Machine-learning estimates, not calculations

- CuAu-I-type MnPt(001) on hexagonal TaSi2(0001): ML-predicted r2SCAN+rVV10 work of separation 4 J/m²
- face-centered cubic Au(110) on cubic Co2MnSi(111): ML-predicted r2SCAN+rVV10 work of separation 3.24 J/m²
- hexagonal PtSb(10-10) on hexagonal Be(10-11): ML-predicted r2SCAN+rVV10 work of separation 2.12 J/m²
- hexagonal Si3N4(10-10) on α-SrTa2O6(100): ML-predicted r2SCAN+rVV10 work of separation 1.92 J/m²
- Y(0001) on TiSi(210) (FeB structure): ML-predicted r2SCAN+rVV10 (remark: this method has passed no lab check, and failed one on pairs that react) work of separation 2.55 J/m²
- monoclinic Zn3Mo2O9(001) on hexagonal CdSe(11-20): ML-predicted r2SCAN+rVV10 work of separation 0.72 J/m²
- trigonal Te(10-10) on cubic CrN(100): ML-predicted r2SCAN+rVV10 work of separation 0.63 J/m²
- rhombohedral KLaO2(10-14) on tetragonal SrTiN2(001): ML-predicted r2SCAN+rVV10 work of separation 1.51 J/m²
- orthorhombic Zr2Se(100) on tetragonal VNi3(101): ML-predicted r2SCAN+rVV10 work of separation 3.29 J/m²
- bcc Cs(110) on SnSe(010) (Cmcm): ML-predicted r2SCAN+rVV10 (remark: this method failed a lab check: work of separation) work of separation 0.56 J/m²
- Y(0001) on N-ended Ta2N(0001) (ε-Fe2N structure): ML-predicted r2SCAN+rVV10 (remark: this method has passed no lab check, and failed one on pairs that react) work of separation 3.88 J/m²
- hexagonal MoC(11-20) on cubic BaMoO3(100): ML-predicted r2SCAN+rVV10 work of separation 2.9 J/m²
- TiSi2(010) (Cmcm) on orthorhombic Ag3Sn(100): ML-predicted r2SCAN+rVV10 work of separation 2.06 J/m²
- cubic TiN(100) on cubic ZrN(100): ML-predicted r2SCAN+rVV10 work of separation 1.3 J/m²
- hexagonal Cd(0001) on cubic Li2Se(111): ML-predicted r2SCAN+rVV10 (remark: this method failed a lab check: work of separation) work of separation 0.4 J/m²
- trigonal Ta2C(01-11) on cubic HfRu(110): ML-predicted r2SCAN+rVV10 work of separation 3.95 J/m²
- Pnma MoGe2(100) on P63/mmc Zr3Al3C5(0001): ML-predicted r2SCAN+rVV10 work of separation 2.44 J/m²
- P-3m1 La2O3(0001) on R-3m B6O(10-11): ML-predicted r2SCAN+rVV10 work of separation 2.68 J/m²
- orthorhombic CaTi2O4(001) on rock-salt NbN(100): ML-predicted r2SCAN+rVV10 work of separation 1.74 J/m²
- cubic Mo3Ge(100) on tetragonal WSi2(001): ML-predicted r2SCAN+rVV10 work of separation 4 J/m²
- B35 CoSn(20-21) on monoclinic LaNbO4(110): ML-predicted r2SCAN+rVV10 (remark: this method failed a lab check: work of separation) work of separation 0.75 J/m²
- 413 MAX phase AlTi4N3(0001) on MgCu2-type YPt2(111): ML-predicted r2SCAN+rVV10 work of separation 4.77 J/m²
- orthorhombic AuSn4(010) on tetragonal SnO2(110): ML-predicted r2SCAN+rVV10 (remark: this method failed a lab check: work of separation) work of separation 1.24 J/m²
- cubic Ca(110) on monoclinic Pd5B2(100): ML-predicted r2SCAN+rVV10 work of separation 2.64 J/m²